Neural-network predictions (not calculations):

According to ML-HSE06+SOC, the GaAs–Al0.25Ga0.75As0.8125P0.1875 heterointerface (substrate: InSb(001)) (remark: this method failed a lab check) has a conduction band offset (Al0.25Ga0.75As0.8125P0.1875 relative to GaAs) of 0.31 eV.
According to ML-HSE06+SOC, the Ga0.8125In0.1875As–GaP0.1875As0.8125 heterointerface (substrate: GaP(001)) (remark: this method failed a lab check) has a conduction band offset (GaAs0.8125P0.1875 relative to In0.1875Ga0.8125As) of 0.27 eV.
At the ML-HSE06+SOC level, the InAs–Ga0.4375Al0.5625Sb heterointerface (substrate: InAs(110)) (remark: this method failed a lab check) shows a conduction band offset (Al0.5625Ga0.4375Sb relative to InAs) of 1.30 eV.
At the ML-HSE06+SOC level, the Ga0.875In0.125Sb–Ga0.25Al0.75As heterointerface (substrate: Ge(110)) (remark: this method failed a lab check) shows a conduction band offset (Al0.75Ga0.25As relative to In0.125Ga0.875Sb) of 0.36 eV.
At the ML-HSE06+SOC level, In0.625Ga0.375As/InAs0.5625Sb0.4375 on In0.625Al0.375As(001) (remark: this method failed a lab check) shows a conduction band offset (InAs0.5625Sb0.4375 relative to In0.625Ga0.375As) of 0.17 eV.
According to ML-HSE06+SOC, the In0.3125Ga0.6875As0.75Sb0.25–In0.75Ga0.25As0.8125Sb0.1875 heterointerface (substrate: InAs(001)) (remark: this method failed a lab check) has a conduction band offset (In0.75Ga0.25As0.8125Sb0.1875 relative to In0.3125Ga0.6875As0.75Sb0.25) of -0.13 eV.
At the ML-HSE06+SOC level, the Al0.0625Ga0.9375As0.5625Sb0.4375–Al0.0625In0.9375As heterointerface (substrate: InP(001)) (remark: this method failed a lab check) shows a conduction band offset (In0.9375Al0.0625As relative to Al0.0625Ga0.9375As0.5625Sb0.4375) of -0.55 eV.
According to ML-HSE06+SOC, the Ga0.125Al0.875N–GaAs heterointerface (substrate: GaN(0001)) (remark: this method failed a lab check) has a conduction band offset (GaAs relative to Al0.875Ga0.125N) of -1.03 eV.
At the ML-HSE06+SOC level, CdS0.125Te0.875/Cd0.9375Mg0.0625Te on InSb(110) (remark: this method failed a lab check) shows a conduction band offset (Cd0.9375Mg0.0625Te relative to CdS0.125Te0.875) of 0.29 eV.
According to ML-HSE06+SOC, the ZnTe0.375Se0.625–Ga0.5625In0.4375As heterointerface (substrate: InP(001)) (remark: this method failed a lab check) has a conduction band offset (In0.4375Ga0.5625As relative to ZnSe0.625Te0.375) of -0.77 eV.
According to ML-HSE06+SOC, the Ga0.9375Al0.0625Sb–GaAs heterointerface (substrate: AlAs(001)) (remark: this method failed a lab check) has a conduction band offset (GaAs relative to Al0.0625Ga0.9375Sb) of -0.18 eV.
According to ML-HSE06+SOC, InSb/CdSe0.375Te0.625 on InSb(110) (remark: this method failed a lab check) has a conduction band offset (CdSe0.375Te0.625 relative to InSb) of 0.04 eV.